These calculated values have been blurred a little, so none is exact

{"formula": "wurtzite ZnO", "case": "aluminum replacing a zinc atom paired with a missing zinc atom", "xc": "approximate HSE06", "energy gain upon Al_Zn(+1) + v_Zn(-2) → Al_Zn–v_Zn(-1) [eV]": 0.82}
{"formula": "InGaZnO4", "sg": "P2/m", "case": "nearest-neighbour pair of the In vacancy and the Mg_Zn substitutional defect, an ordered alloy", "xc": "approximate HSE06", "remark": "the host may rearrange around Mg_Zn–v_In(0); Mg_Zn–v_In can rearrange into a lower defect; the host may rearrange around v_In(0)", "fixed-charge binding energy for Mg_Zn(0) + v_In(0) → Mg_Zn–v_In(0) [eV]": -0.48}